Estimates for ideal, clean interfaces

According to ML-predicted r2SCAN+rVV10, Cu3Au(111) on CaCO3(10−14) (calcite structure) (remark: this method failed a lab check: a work of adhesion's change between two substrates) has a work of interfacial separation per unit area of 0.64 J/m^2.
According to ML-predicted r2SCAN+rVV10, tetragonal PdHg(110)/orthorhombic HfSi2(021) has an interface separation energy of 2.14 J/m^2.
According to ML-predicted r2SCAN+rVV10, tetragonal Pd4Se(110)/palmierite-type Sr3V2O8(01-12) (remark: this method failed a lab check: work of separation) has an interface separation energy of 1.21 J/m^2.
According to ML-predicted r2SCAN+rVV10, C15 ZrW2(110)/orthorhombic Ir2Si(100) has an interface separation energy of 6.21 J/m^2.
According to ML-predicted r2SCAN+rVV10, R-3m PdCoO2(0001) on F-43m SiGe(110) (remark: this method failed a lab check: work of separation) has an interface separation energy of 4.36 J/m^2.
According to ML-predicted r2SCAN+rVV10, chalcopyrite MgGeAs2(110)/4H-CdBr2(0001) [4H polytype] has an interface separation energy of 0.17 J/m^2.
At the ML-predicted r2SCAN+rVV10 level, hexagonal ZnS(10-10)/trigonal HfSe2(0001) shows an interface separation energy of 0.3 J/m^2.
According to ML-predicted r2SCAN+rVV10, hexagonal FeSn(10-10)/orthorhombic PtF4(010) (remark: this method failed a lab check: work of separation) has an interface separation energy of 3.11 J/m^2.
According to ML-predicted r2SCAN+rVV10, trigonal Ta2C(0001)/rhombohedral LaCuO3(11-20) has an interface separation energy of 5.74 J/m^2.
According to ML-predicted r2SCAN+rVV10, tetragonal K2MgH4(001)/TiSi2-type RuAl2(001) has an interface separation energy of 0.57 J/m^2.
According to ML-predicted r2SCAN+rVV10, rhombohedral RbNdO2(0001)/thortveitite-type In2Si2O7(010) has an interface separation energy of 0.95 J/m^2.
According to ML-predicted r2SCAN+rVV10, trigonal PtSe2(0001)/cubic ZrRu(110) has an interface separation energy of 2.25 J/m^2.
According to ML-predicted r2SCAN+rVV10, Fm-3m PrH2(110) on P-3m1 Ni2In3(01-11) has an interface separation energy of 1.51 J/m^2.
At the ML-predicted r2SCAN+rVV10 level, bcc Li(110)/hexagonal Ti(10-11) shows an interface separation energy of 1.9 J/m^2.
According to ML-predicted r2SCAN+rVV10, L12 NbIr3(110)/cubic TiW(111) [bcc (111)] has an interface separation energy of 6.74 J/m^2.
According to ML-predicted r2SCAN+rVV10, cubic LaH2(111)/α-Mg3Sb2(10-11) (remark: this method failed a lab check: work of separation) has an interface separation energy of 1.12 J/m^2.
At the ML-predicted r2SCAN+rVV10 level, cubic YZn(111)/α-MoGe2(001) shows an interface separation energy of 2.98 J/m^2.
According to ML-predicted r2SCAN+rVV10, cubic Rb2PtCl6(100)/cubic RuGe(100) has an interface separation energy of 0.46 J/m^2.
According to ML-predicted r2SCAN+rVV10, WC-type MoP(0001)/cubic Si(111) (remark: this method failed a lab check: work of separation) has an interface separation energy of 4.31 J/m^2.
According to ML-predicted r2SCAN+rVV10, Pnma ZrGe(001) on P63/mmc Cr2AlC(0001) has an interface separation energy of 3.66 J/m^2.
According to ML-predicted r2SCAN+rVV10, fcc Ni(111)/hexagonal WSe2(0001) (remark: this method failed a lab check: work of separation) has an interface separation energy of 1.23 J/m^2.
According to ML-predicted r2SCAN+rVV10, P6/mmm YSi2(10-11) on P63/mmc Nb2AlC(0001) has an interface separation energy of 3.84 J/m^2.
According to ML-predicted r2SCAN+rVV10, rhombohedral RbTmS2(10-11)/hexagonal PbI2(0001) has an interface separation energy of 0.21 J/m^2.
At the ML-predicted r2SCAN+rVV10 level, rhombohedral ScAlCO(10-11)/monoclinic MgGeO3(110) shows an interface separation energy of 1.37 J/m^2.